Approximate values from a learned model for possibly hypothetical materials (not first-principles results).

With ML-r²SCAN+rVV10, we obtain for ZnSnGe4As2 in P-4m2 a bulk modulus K of 67 GPa. With ML-r²SCAN+rVV10, we obtain for Be$_4$Se$_3$Cl$_2$ in I$\bar{4}$m2, No. 119 a bulk modulus K of 50.7 GPa.